Surrogate-model predictions

| crystal | method | remark | result |
|---|---|---|---|
| cubic HfB₁₂(100) covered by tetragonal Ta₂Se(001) | ML-predicted r2SCAN+rVV10 | - | work of separation (WoS) 0.68 J m⁻² |
| trigonal GaAsO₄(01-12) covered by hexagonal Ti₂GaN(0001) | ML-predicted r2SCAN+rVV10 | this method failed a lab check: work of separation | work of separation (WoS) 5.14 J m⁻² |
| rhombohedral Ga₂O₃(01-12) covered by cubic NdPt₂(110) | ML-predicted r2SCAN+rVV10 | this method failed a lab check: work of separation | work of separation (WoS) 2.11 J m⁻² |
| orthorhombic CrB(010) covered by tetragonal Hf₂Si(211) | ML-predicted r2SCAN+rVV10 | - | work of separation (WoS) 4.81 J m⁻² |
| rhombohedral CaCN₂(01-12) covered by orthorhombic NiB(010) | ML-predicted r2SCAN+rVV10 | this method failed a lab check: work of separation | work of separation (WoS) 0.76 J m⁻² |
| I-42d ZnSiAs2(100) on Fd-3m Si(100) | ML-predicted r2SCAN+rVV10 | - | work of separation (WoS) 1.61 J m⁻² |
| Re(0001) on top of sinoite-type Si₂N₂O(110) | ML-predicted r2SCAN+rVV10 | this method failed its lab check | interfacial cleavage energy 2.28 J m⁻² |
| cubic MgCu₂(100) covered by cubic RuAl(110) | ML-predicted r2SCAN+rVV10 | - | work of separation (WoS) 3.22 J m⁻² |